Estimates from a network trained on simulations for known or invented materials (not first-principles results):

Q: What does ML-r2SCAN with HSE06 band edges give for substitutional phosphorus on the silicon site in Cu$_{2}$SSiTe$_{3}$Zn (space group Cm) (remark: further charges may be stable)?
A: The transition level above valence band (+1/0) is 0.5 eV.

Q: What does ML-r2SCAN+rVV10 give for a neutral yttrium-site vacancy in Cs$_{4}$Np$_{3}$S$_{8}$Y (space group R-3m) (yttrium-rich environment)?
A: The defect formation energy is 6.2 eV.

Q: What does ML-r²SCAN give for Ge$_{4}$Np$_{2}$Rh$_{4}$Sr (001) (space group Pmmm)?
A: The work function is 2.4 eV.

Q: What does ML-r2SCAN with hybrid band edges give for Ta$_{0.6}$La$_{0.4}$O$_{1.8}$N$_{0.2}$ in contact with InGaAs$_{2}$ (remark: a learned potential made the glass; this method failed a lab check)?
A: The electron barrier is 2.3 eV.

Task: estimate the ML-r²SCAN result for AsPd$_{3}$Sr (space group Pmc2$_{1}$).
Answer: energy of formation -0.7 eV/atom

Q: What does ML-HSE give for AlBa$_{4}$Mn$_{3}$O$_{10}$ (space group Amm2)?
A: The estimated band gap is 2.8 eV.

Q: What does ML-r²SCAN give for GaITe (010) (space group Pnma)?
A: The surface energy is 0.1 J/m2.

Q: What does ML-r²SCAN give for Al$_{4}$Ba$_{2}$BiO$_{15}$Y$_{3}$ (space group P-31m) (remark: without LO-TO splitting)?
A: The top optical phonon is 820 cm-1.

Q: What does ML-r2SCAN with HSE06 band edges give for N on O's site in AlMnO3 (space group P-31m) (remark: further charges may be stable)?
A: The transition level above valence band (0/-1) is 1.7 eV.

Task: estimate the ML-r²SCAN result for BiCa$_{5}$Pd$_{2}$ (space group I4/mcm).
Answer: plasma frequency 2.2 eV

Task: estimate the ML-r²SCAN result for an amorphous SiO$_{2}$–HfO$_{2}$ dielectric stack incorporating a layer of Sm–Ti–O with cation fractions of 75% Sm and 25% Ti (remark: a learned potential made the glass; this method failed a lab check; the HfO2 is largely crystalline).
Answer: threshold shift -0.36 V

Q: What does ML-r²SCAN give for AgF$_{6}$InMg (space group P4$_{2}$nm)?
A: The hole mass is 7 m_e.